These calculated values have been blurred a little, so none is exact.

The approximate r²SCAN (VASP, relaxed) prediction for the ΔE_seg (bulk reference) of B for Si in the film (site 3, with 2 Ti and 4 Si as neighbours) at a contact of amorphous Ti0.33Si0.67 on Si, sample 3 is -0.38 eV.
We report the approximate r²SCAN (Ansatz, on VASP's structure, cells: 2, spin orbit: False) ΔE_seg (bulk reference) for In for Si in plane 2 (site 1, with 1 Ge and 3 Si as neighbours) at a contact of amorphous Ti0.33(Si,Ge)0.67 on Si0.5Ge0.5, sample 4 as about -0.87 eV.
Approximate r²SCAN (Ansatz, on VASP's structure, spin orbit: False) ΔE_seg (bulk reference) for tin incorporated on the silicon site surrounded by 1 Ti, 2 Ge and 2 Si (plane 1, site 1) in sample 9 of Si₀.₅Ge₀.₅ contacted with amorphous Ti₀.₅₀(Si,Ge)0.50: 0.4 eV.
The approximate HSE06 + spin-orbit coupling functional places the ΔE_seg (bulk reference) for As for Ge in the film (site 3, with 4 Ti and 2 Si as neighbours) at a contact of amorphous Ti0.33(Si,Ge)0.67 on Si0.5Ge0.5, sample 3 at -1.4 eV.
The value we adopt for the approximate r²SCAN (Ansatz, on VASP's structure, spin orbit: False) ΔE_seg (bulk reference) of the boron dopant replacing silicon at site 2 of atomic plane 4 (coordinated by 4 Si) at the interface between silicon and amorphous Hf₀.₅₀Si₀.₅₀, sample 1 is about -0.56 eV.
The value we adopt for the approximate HSE06 + spin-orbit coupling ΔE_seg (bulk reference) of the B-doped a-Ti₀.₅₀(Si,Ge)0.50/Si₀.₅Ge₀.₅ contact (sample 2, dopant on Ge site 2 in plane 1, next to 3 Ti, 2 Ge and 1 Si) is -0.85 eV.
Estimated ΔE_seg (bulk reference) for the indium dopant replacing silicon at site 1 of atomic plane 4 (coordinated by 4 Si) at the interface between silicon and amorphous Ti₀.₃₃Si₀.₆₇, sample 2 (approximate r²SCAN (VASP, relaxed)): about -0.03 eV.
With the approximate r²SCAN (VASP, unrelaxed, k points: 4, spin orbit: False) functional, the ΔE_seg (bulk reference) for Sb substituting for Ge in plane 3 of the Si₀.₅Ge₀.₅/amorphous Ni₀.₅₀(Si,Ge)0.50 interface (site 4, coordinated by 4 Si, sample 2) works out to about -0.8 eV.
The approximate HSE06 + spin-orbit coupling result for the ΔE_seg (bulk reference) of a-Ti₀.₅₀(Si,Ge)0.50/Si₀.₅Ge₀.₅ (contact sample 10, dopant: In on Ge, plane 3, site 3, NN: 2 Ge, 2 Si) is about -0.8 eV.
